Neural-network predictions for materials that may not exist (not first-principles results):

At the ML-r2SCAN+rVV10 level, CaSO4(001) (Cmcm) with an AlP(111)A (F-43m) overlayer shows a shortest distance across of 2.0 Å.
At the ML-r2SCAN+rVV10 level, Lu2Si2O7(110) (C2/m) with a ZrO2(210) (Pca2_1) overlayer shows a shortest distance across of 2.1 Å.